Estimated by a model fitted to DFT

When a complex of F on the Se site and a V_Zn vacancy in zinc-blende ZnSe is calculated with ML-estimated HSE06 (remark: shallow levels aren't counted), the transition level above valence band (+1/0) is 0.33 eV.
When Al on the Ga sublattice with a single C interstitial as its nearest neighbour in wurtzite GaN is calculated with estimated HSE06 (remark: shallow levels aren't counted), the transition level for +1/0 relative to the VBM is 1.84 eV.
We ran ML-estimated HSE06 on iron substituting for aluminum paired with an iron atom occupying an aluminum site in α-Al2O3 (space group R-3c) (remark: shallow levels aren't counted) and found that its ε(-2/-3) referenced to the valence band edge is 7.8 eV.
When a single Cl interstitial with an extra Co atom between lattice sites as its nearest neighbour in bixbyite In2O3 is calculated with estimated HSE06 (remark: shallow levels aren't counted), the +4/+3 charge-state transition energy above the VBM is 0.38 eV.
When the Sb_Si-O_i complex in 4H-SiC is calculated with ML-estimated HSE06 (remark: shallow levels aren't counted), the transition level above valence band (+1/-1) is 1.99 eV.
When the Ca-on-Hf substitution next to Re at a site normally held by Zr in HfZrO4 (space group Pc) (an ordered alloy) is calculated with surrogate HSE06 (remark: shallow levels aren't counted), the E(+1/0) − E_VBM is 2.8 eV.
When a complex of the W_Sn substitutional defect and a vacant O site at nearest-neighbour separation in romarchite (SnO) is calculated with ML-predicted HSE06 (remark: shallow levels aren't counted), the (+1/0) level measured from the valence band maximum is 0.56 eV.
When interstitial copper neighboring interstitial vanadium in alpha-quartz SiO2 is calculated with ML-estimated hybrid DFT (HSE06) (remark: shallow levels aren't counted), the (3+/4+) CTL above the VBM is 0.71 eV.
When Sn on W's site next to Ta on W's site in 2H-WSe2 is calculated with ML-HSE06 (remark: shallow levels aren't counted), the transition level above valence band (-1/-2) is 0.74 eV.
We ran estimated HSE06 on an extra, interstitial Be atom beside In substituting for Ge in germanium (remark: shallow levels aren't counted) and found that its +1/-1 level, VBM-referenced is 0.69 eV.
When a complex of Ge substituting for C and a Be interstitial in diamond (C) is calculated with surrogate HSE06 (remark: shallow levels aren't counted), the position of the +1/0 level above the VBM is 3.26 eV.
We ran ML-predicted HSE06 on a lithium atom at an interstitial site beside strontium on the magnesium site in MgO (space group Fm-3m) (remark: shallow levels aren't counted) and found that its transition level for +1/-1 relative to the VBM is 6.51 eV.
When the Ba_In-N_i complex in crystalline InGaZnO4, with Ga and Zn ordered in rows is calculated with estimated HSE06 (remark: shallow levels aren't counted), the +2/+1 level, VBM-referenced is 0.67 eV.
When Cl on P's site next to a vacancy of P in zinc-blende GaP is calculated with ML-estimated HSE06 (remark: shallow levels aren't counted), the +3/+1 thermodynamic level (from VBM) is 0.39 eV.
We ran estimated HSE06 on substitutional Sc on the Ga sublattice beside S substituting for O in β-Ga2O3 (remark: shallow levels aren't counted) and found that its thermodynamic charge transition level (+2/0) from the valence band is 1.65 eV.
We ran ML-estimated HSE06 on a vacancy left by a missing N atom as a nearest neighbour of a single O vacancy in sinoite (Si2N2O) (remark: shallow levels aren't counted) and found that its +3/+1 charge-state transition energy above the VBM is 0.7 eV.